Machine-learning estimates, not calculations

compound & theory & remark & result \\
\hline
Fm3̄m Pd (100)/Pa3̄ RuTe₂ (100) junction & estimated r2SCAN+rVV10 & this method failed a lab check: work of separation & work per unit area to separate the interface into two free surfaces 2.45 J/m2 \\
Pm3̄n W (100)/R3̄m CaCN₂ (112̄0) junction & estimated r2SCAN+rVV10 & this method failed a lab check: work of separation & work per unit area to separate the interface into two free surfaces 1.38 J/m2 \\
P4/mmm TiAlN2(001) [rock salt (100)] on Fm-3m ZrC(100) & estimated r2SCAN+rVV10 & - & work per unit area to separate the interface into two free surfaces 2.06 J/m2 \\
P6/mmm TiB₂ (101̄1)/P4₂/nmc HfO₂ (100) junction & estimated r2SCAN+rVV10 & this method failed a lab check: work of separation & work per unit area to separate the interface into two free surfaces 1.72 J/m2 \\
P42/mnm TiO2(110) on P63/m Si3N4(11-20) & estimated r2SCAN+rVV10 & - & work per unit area to separate the interface into two free surfaces 2.2 J/m2 \\
P4/mbm Ta₃B₂ (100)/P2₁3 PtAl (111) junction & estimated r2SCAN+rVV10 & - & work per unit area to separate the interface into two free surfaces 4.84 J/m2 \\
C2/m Ni₃Sn₄ (100)/P6₃/mcm Hf₅Si₃ (0001) junction & estimated r2SCAN+rVV10 & - & work per unit area to separate the interface into two free surfaces 3.97 J/m2 \\
P6₃/mmc Mo₂GaC (0001)/I4/mmm WSi₂ (110) junction & estimated r2SCAN+rVV10 & - & work per unit area to separate the interface into two free surfaces 5.15 J/m2 \\
P63/mmc NbSe2(0001) on Pnma LaYO3(110) & estimated r2SCAN+rVV10 & this method failed a lab check: work of separation & work per unit area to separate the interface into two free surfaces 0.53 J/m2 \\
Pm3̄m TaIr₃ (111)/P6/mmm CoSn (202̄1) junction & estimated r2SCAN+rVV10 & - & work per unit area to separate the interface into two free surfaces 3.83 J/m2 \\
Fd3̄m Bi₂Ru₂O₇ (110)/R3̄m RbHoO₂ (101̄4) junction & estimated r2SCAN+rVV10 & this method failed a lab check: work of separation & work per unit area to separate the interface into two free surfaces 1.4 J/m2 \\
Fm3̄m ScSb (100)/P6₃/mmc MoSe₂ (0001) junction & estimated r2SCAN+rVV10 & this method failed a lab check: work of separation & work per unit area to separate the interface into two free surfaces 0.3 J/m2 \\
Pna2₁ MgGeN₂ (010)/R3̄m Ba₃V₂O₈ (0001) junction & estimated r2SCAN+rVV10 & - & work per unit area to separate the interface into two free surfaces 0.8 J/m2 \\
Pm3̄m MgPd (110)/Pnma ThSe₂ (100) junction & estimated r2SCAN+rVV10 & this method failed a lab check: work of separation & work per unit area to separate the interface into two free surfaces 1 J/m2 \\
C2/c ZnSiO3(100) on Fd-3m Ge(111) & estimated r2SCAN+rVV10 & - & work per unit area to separate the interface into two free surfaces 1.25 J/m2 \\
Pm3̄n W (110)/Fm3̄m Tl₂PtCl₆ (110) junction & estimated r2SCAN+rVV10 & this method failed a lab check: work of separation & work per unit area to separate the interface into two free surfaces 1.97 J/m2 \\
CoAl (110)/Ti₂N (101) (anti-rutile type) & estimated r2SCAN+rVV10 & this method has passed no lab check, and failed one on pairs that react & reversible work per unit area to separate the interface into two free surfaces 3.11 J/m2 \\
P4₁32 Ta₃Al₂C (110)/Im3̄m Li (100) junction & estimated r2SCAN+rVV10 & - & work per unit area to separate the interface into two free surfaces 2.24 J/m2 \\
P3̄m1 Ta₂C (0001)/Fm3̄m SrCl₂ (111) junction & estimated r2SCAN+rVV10 & this method failed a lab check: work of separation & work per unit area to separate the interface into two free surfaces 0.66 J/m2 \\
P4/mmm MnPt(101) on F-43m ScAuSn(100) & estimated r2SCAN+rVV10 & this method failed a lab check: work of separation & work per unit area to separate the interface into two free surfaces 2.17 J/m2 \\
P4/nmm PaAs2(001) on Pm-3m BaSnO3(100) & estimated r2SCAN+rVV10 & this method failed a lab check: work of separation & work per unit area to separate the interface into two free surfaces 1.99 J/m2 \\
P4/mbm Nb₃Si₂ (100)/I4/m Ti₅Te₄ (110) junction & estimated r2SCAN+rVV10 & - & work per unit area to separate the interface into two free surfaces 1.8 J/m2 \\
P6̄m2 ZrTe (101̄0)/R3̄ BiI₃ (0001) junction & estimated r2SCAN+rVV10 & this method failed a lab check: work of separation & work per unit area to separate the interface into two free surfaces 0.26 J/m2 \\
Pm3̄m TmIn₃ (110)/Pm3̄m ErMg (110) junction & estimated r2SCAN+rVV10 & - & work per unit area to separate the interface into two free surfaces 2.16 J/m2 \\
Fm-3m Al(110) on P42/mnm GeO2(110) & estimated r2SCAN+rVV10 & this method failed a lab check: work of separation & work per unit area to separate the interface into two free surfaces 1.72 J/m2 \\
Pm3̄m HfRu (111)/Pm3̄m BaNbO₃ (100) junction & estimated r2SCAN+rVV10 & - & work per unit area to separate the interface into two free surfaces 2.63 J/m2 \\
R3̄m Bi₄Se₃ (0001)/P2₁/c MoO₂ (010) junction & estimated r2SCAN+rVV10 & - & work per unit area to separate the interface into two free surfaces 0.44 J/m2 \\
Fm3̄m NbN (100)/Fm3̄m Xe (100) junction & estimated r2SCAN+rVV10 & this method failed a lab check: work of separation & work per unit area to separate the interface into two free surfaces 0.29 J/m2 \\
P63/mmc Ti(0001) on Pnma TiB(101) & estimated r2SCAN+rVV10 & - & work per unit area to separate the interface into two free surfaces 5.57 J/m2 \\
I4/mmm Nd₂O₂Te (103)/P2₁/m In₆S₇ (100) junction & estimated r2SCAN+rVV10 & - & work per unit area to separate the interface into two free surfaces 0.9 J/m2 \\
P42/mnm IrO2(110) on Pbam Y4C5(110) & estimated r2SCAN+rVV10 & - & work per unit area to separate the interface into two free surfaces 3.62 J/m2 \\
I4/mcm Nb₅Ge₃ (110)/I4/mmm VNi₃ (001) junction & estimated r2SCAN+rVV10 & - & work per unit area to separate the interface into two free surfaces 4.65 J/m2 \\